Estimated by a model fitted to DFT

ML-DFT-HSE06 predicts that Mn on Hf's site next to Sc on Hf's site in monoclinic HfO2 in P21/c has an association energy for Mn_Hf^-2 + Sc_Hf^-1 ⇌ (Mn_Hf-Sc_Hf)^-3 (isolated defects minus complex) of -0.36 eV.
ML-DFT-r2SCAN predicts that vacancy-assisted diffusion of substitutional Na on Pt sites in fcc Pt has a migration barrier of 1.56 eV.
ML-estimated DFT-HSE06 predicts that the O_S–Zn_W center in 2H-WS2 in P6_3/mmc (remark: shallow levels aren't counted) has a (-1/-2) double acceptor level above the valence band of 0.69 eV.
surrogate DFT-r2SCAN predicts that Cl migration by the vacancy mechanism in ZrO2 in P42/nmc (tetragonal, on O's site, paired with a vacancy of O, charge -1) has a migration barrier of 2.92 eV.
ML-predicted DFT-HSE06 predicts that Mo on La's site next to Re on La's site in hexagonal La2O3 in P-3m1 has an association energy for Mo_La^+2 + Re_La^+2 ⇌ (Mo_La-Re_La)^+4 (isolated defects minus complex) of 0.11 eV.
estimated DFT-HSE06 gives the Hf_Cd–V_Te center in zincblende CdTe in F-43m an association energy for Hf_Cd^+2 + V_Te^0 ⇌ (Hf_Cd-V_Te)^+2 (isolated defects minus complex) of 0.29 eV.
ML-estimated DFT-HSE06 predicts that the B_C–Se_C center in C in Fd-3m has an association energy for neutral defects (isolated defects minus complex) of 5.11 eV.
estimated DFT-r2SCAN gives vacancy-assisted diffusion of substitutional S on O sites in rhombohedral LiTaO3 (2+ charge state) a migration barrier of 2.03 eV.